{"formula": "monoclinic SrHf2In5Co3Ni", "sg": "P2_1/m, #11", "xc": "ML-r2SCAN meta-GGA", "elastic constant C33 [GPa]": 117}
{"formula": "tetragonal Sr2Ga2Si3Ni7Rh4", "sg": "P4/nmm, #129", "xc": "ML-r2SCAN meta-GGA", "interband imaginary permittivity ε″ at 5 eV": 5.66}